Surrogate-model predictions

compound; system; theory; remark; result
rutile TiO2; interstitial C and a single Na interstitial on neighbouring sites; estimated HSE06; -; binding energy (positive if they attract) (C_i(0) + Na_i(+1) → C_i–Na_i(+1)) 0.24 eV
4H-SiC; Mg at a site normally held by Si with W on the Si sublattice as its nearest neighbour; surrogate HSE06; shallow levels aren't counted; location of ε(0/-1) above the valence band edge 2.06 eV